Estimates, from a fitted model

Table. ML-estimated θ_D [kelvins].
Eu$_{0.98}$Sr$_{0.02}$Cd$_{2}$Sb$_{2}$ (#164), 180
Ni$_{0.9}$Co$_{0.1}$, 460
Cs$_{2}$BaSb(SH)S$_{3}$, 150
CaHgBi (#186), 150
TbNd0.75Y1.25, 180
CaCu$_{1.86}$P$_{1.4}$As$_{0.6}$, 310
Na$_{3}$Sr$_{2}$SbO$_{6}$, 440
KAlTe$_{2}$, 170
GaFe$_{0.85}$CrCo$_{1.15}$, 420
Ge$_{5}$Nb$_{2}$Pt$_{3}$ (#72), 270
TaSiNi, 410
TaSe$_{1.58}$Te$_{0.42}$, 180
GdCo$_{3}$Ga$_{2}$, 380
K2In2N3, 320
YbNi$_{6}$Bi$_{4}$Sb$_{2}$, 220
Mn$_{0.022}$Zn$_{0.58}$Rh$_{0.418}$Pt$_{0.98}$ (#123), 270